# A fitted model's guesses for possibly hypothetical materials (not first-principles results)

Q: What does ML-r2SCAN give for Zn4Y3Sc [P4/mmm]?
A: The hyperbolic spectral bandwidth Δ(ħω) is 0.000 eV.